Estimates only: a machine-learned model predicted what each named method would give, and no value below is a calculation or measurement. Some random noise has been added.

For substitutional Au on the Al site directly beside a single H atom replacing As in AlAs (F-43m), ML-estimated HSE06 gives the neutral binding energy (referenced to the two isolated neutral defects, positive if pairing is favoured) as about 1.4 eV.
ML-estimated HSE06 predicts the binding energy (neutral pair relative to its separate neutral parts, positive if bound) for interstitial Na and an extra Sc atom between lattice sites on neighbouring sites in AlN (P63mc) to be 1.3 eV.
Using ML-estimated HSE06, we find that the pair dissociation energy (energy needed to split the neutral pair into isolated neutral defects) for Se at a site normally held by O next to a vacancy left by a missing Ga atom in crystalline InGaZnO4, with Ga and Zn ordered in rows is 3.40 eV.
Using ML-estimated HSE06, we find that the pair stabilization energy (energy saved by combining two neutral defects into a neutral complex) for a complex of the Si-on-Zn substitution and Ti at a site normally held by Zn at nearest-neighbour separation in ZnTe (F-43m) is about 0.63 eV.
